These calculated values have been blurred a little, so none is exact.

The approximate PBE0 data give the metastable (3−/4−) thermodynamic transition level above the valence band edge for La on Zr's site next to Ta on Hf's site in HfZrO4 (Pc, an ordered alloy) (remark: some electrons of La_Zr–Ta_Hf(-4) may be the host's own) as 6.0 eV.
Within approximate DFT (r2SCAN), the metastable (2−/3−) thermodynamic transition level above the valence band edge for Ge on Al's site next to Zn on Al's site in alpha-Al2O3 (R-3c) comes to 7.42 eV.
In approximate DFT (r2SCAN), the metastable (5+/4+) thermodynamic transition level above the valence band edge associated with carbon replacing nitrogen next to gallium replacing aluminum in wurtzite aluminum nitride (#186) (remark: C_N–Ga_Al(+5) may not be converged) is about -0.13 eV.
The approximate hybrid DFT (HSE06) number for the metastable (2−/3−) thermodynamic transition level above the valence band edge of a vacancy of Ga next to interstitial F in wurtzite GaN (P63mc) (remark: v_Ga–F_i can rearrange into a lower defect) is about 3.30 eV.
Result for a substitutional antimony impurity next to an interstitial chlorine atom in diamond cubic silicon (#227) (remark: Sb_Si–Cl_i(+2) is lower with its parts further apart), approximate DFT (r2SCAN) level, metastable (2+/+) thermodynamic transition level above the valence band edge: about 0.65 eV.
The metastable (4+/3+) thermodynamic transition level above the valence band edge obtained with approximate DFT (r2SCAN) for C on O's site in β-Ga2O3 (C2/m) is 1.18 eV.
The short answer is that the approximate hybrid DFT (HSE06) metastable (3+/2+) thermodynamic transition level above the valence band edge for O on C's site next to P on C's site in 4H-SiC (P63mc) is 1.83 eV.
The entry for an oxygen vacancy defect next to an oxygen vacancy defect in α-alumina (#167) records the approximate hybrid DFT (HSE06) metastable (4+/3+) thermodynamic transition level above the valence band edge as 3.76 eV.
We report the approximate hybrid DFT (HSE06) metastable (+/0) thermodynamic transition level above the valence band edge for N on P's site next to P on In's site in zinc-blende InP (F-43m) as about 0.4 eV.
When chlorine replacing oxygen next to germanium replacing zirconium in monoclinic zirconia (#14) is treated with approximate hybrid DFT (HSE06), the metastable (2+/+) thermodynamic transition level above the valence band edge is 0.43 eV.
We consider arsenic replacing germanium next to a germanium vacancy defect in argutite (germanium dioxide) (remark: the host may rearrange around As_Ge–v_Ge(0); As_Ge–v_Ge can rearrange into a lower defect), for which the approximate DFT (r2SCAN) metastable (0/−) thermodynamic transition level above the valence band edge is 0.4 eV.
Going by approximate hybrid DFT (HSE06), the metastable (4+/3+) thermodynamic transition level above the valence band edge for S on O's site next to Ti on Ga's site in β-Ga2O3 (C2/m) should be about 0.63 eV.
The value we adopt for the approximate hybrid DFT (HSE06) metastable (4−/5−) thermodynamic transition level above the valence band edge of carbon replacing silicon next to oxygen replacing nitrogen in beta-silicon nitride is 5.5 eV.
Evaluating the metastable (3+/2+) thermodynamic transition level above the valence band edge for aluminum replacing hafnium next to carbon replacing oxygen in ordered Hf0.5Zr0.5O2 (#7, chemically ordered alloy) with approximate PBE0 gives about 4.24 eV.
Based on approximate hybrid DFT (HSE06), the metastable (−/2−) thermodynamic transition level above the valence band edge for calcium replacing hafnium next to lutetium replacing hafnium in m-hafnium oxide (remark: the host may rearrange around Ca_Hf–Lu_Hf(-1)) is estimated at 1.45 eV.
With the approximate DFT (r2SCAN) functional, the metastable (6−/7−) thermodynamic transition level above the valence band edge for W on Hf's site next to a vacancy of Hf in HfZrO4 (Pc, an ordered alloy) (remark: some electrons of W_Hf–v_Hf(-7) may be the host's own; W_Hf–v_Hf(-7) may not be converged; W_Hf–v_Hf can rearrange into a lower defect; a level of W_Hf–v_Hf may be missing) works out to 4.96 eV.
Entry for As on Ge's site next to N on O's site in rutile GeO2 (P42/mnm): approximate hybrid DFT (HSE06) metastable (3+/2+) thermodynamic transition level above the valence band edge = about 0.24 eV.
Within approximate hybrid DFT (HSE06), the metastable (+/0) thermodynamic transition level above the valence band edge for As vacancy in zinc-blende AlAs (F-43m) comes to 1.4 eV.
